Machine-learning estimates for possibly hypothetical materials (not simulated directly):

Calculations on Cu₃Au(111) in contact with C40-structured niobium disilicide (112̄1) with ML-r2SCAN+rVV10 (remark: this method failed a lab check) yield a work of separation of 2.9 J/m².
Calculations on CuZn(110) in contact with Si-terminated W5Si3-structured pentatungsten trisilicide (110) with ML-r2SCAN+rVV10 (remark: this method failed a lab check) yield a work of separation of 2.6 J/m².
With ML-r2SCAN+rVV10, we obtain for Cu3Au(111) on YAlO3(100) (orthorhombic perovskite structure) (remark: this method failed a lab check) a work of separation of 1.1 J/m².
With ML-r2SCAN+rVV10, we obtain for molybdenum(110) in contact with zirconia(101) (tetragonal zirconia type) (remark: this method failed a lab check) a work of separation of 1.9 J/m².
With ML-r2SCAN+rVV10, we obtain for Ba(110) on CoO-ended PtCoO2(01−11) (delafossite structure) (remark: this method failed a lab check) a work of separation of 2.9 J/m².
With ML-r2SCAN+rVV10, we obtain for osmium(0001) in contact with CrB-structured niobium monoboride (010) (remark: this method failed a lab check) a work of separation of 5.3 J/m².
Calculations on RuAl(110) on W2C(101) (ζ-Fe2N structure) with ML-r2SCAN+rVV10 (remark: this method failed a lab check) yield a work of separation of 4.2 J/m².
Calculations on cobalt(0001) in contact with Ca-terminated orthorhombic perovskite-structured calcium stannate (010) with ML-r2SCAN+rVV10 (remark: this method failed a lab check) yield a work of separation of 1.2 J/m².
With ML-r2SCAN+rVV10, we obtain for rhodium(001) in contact with fluorite-structured nickel disilicide (111) (remark: this method failed a lab check) a work of separation of 4.7 J/m².
Calculations on ruthenium(0001) in contact with fluorite-structured strontium fluoride (110) with ML-r2SCAN+rVV10 (remark: this method failed a lab check) yield a work of separation of 0.5 J/m².
With ML-r2SCAN+rVV10, we obtain for nickel(001) in contact with Ru-terminated caesium chloride-structured ruthenium monosilicide (111) (remark: this method failed a lab check) a work of separation of 4.1 J/m².
With ML-r2SCAN+rVV10, we obtain for potassium(110) in contact with gallium oxide (112̄0) (corundum type) (remark: this method failed a lab check) a work of separation of 1.1 J/m².